Estimates, from a fitted model

# ML-estimated electron effective mass [m₀]; ML-estimated total thermal conductivity [W/m·K]
Zr₀.₂₂₅In₁.₁Cu₁.₄₅Sn₀.₂₂₅O₄ | 1.15 2.79
Fd-3m Cd1.45In1.1Co0.009Sn0.441O4 | 0.200 4.31
S₆Sn₃Te₆Yb₄ | 1.06 0.70
Al₃Ga₃Mg₂Na₂Sb₈ | 0.325 1.83
BrSbTe | 0.266 1.04
titanium ytterbium selenide Ti₀.₉₇Yb₀.₀₃Se₂ | 0.66 3.52
FeBZn2O5 | 10.8 5.1
OS₂ | 1.36 3.87
FeIn2.996Te0.004 | 0.93 2.41
Cd₁.₀₃₅Ca₀.₁₁₅In₁.₇Sn₀.₁₅O₄ | 0.226 4.23
Ga₃HO₅ | 0.302 6.8
ErFTe | 1.21 2.72
NbTl6PSe7 | 0.50 0.291
Cu₁.₄₅In₀.₂₇₅Sc₀.₈₂₅Sn₀.₄₅O₄ (No. 227) | 3.31 3.16
O₆SrTeTi | 0.92 3.90
Cd₁.₃₇₇₅Cu₀.₀₇₂₅In₁.₁Sn₀.₄₅O₄ | 0.204 4.18
BrGeSb | 0.335 2.18
Na3PrSb2 | 0.358 1.48
Ge0.04Pb0.96S | 0.097 1.63
lithium titanium gallium oxide Li₄TiGa₂O₇ | 2.79 2.43
As₄Er₂MgSi | 0.394 2.62
Bi1.9Tl0.1Se3 | 0.169 0.85
Ge₀.₉₆Sn₀.₀₄O | 0.66 2.88
lutetium(III) selenide (Lu₂Se₃) | 0.54 3.08
lead ytterbium telluride Pb₀.₉₉Yb₀.₀₁Te | 0.056 2.02
zinc cadmium selenide Zn₀.₉Cd₀.₁Se | 0.139 5.2
zinc mercury telluride Zn₀.₅Hg₀.₅Te | 0.0484 1.36
Li₀.₀₀₉Ag₀.₀₀₁Ge₂S₃ | 1.05 2.48
europium gallium mercury oxide Eu₂Ga₄Hg₂O₁₁ | 4.95 3.59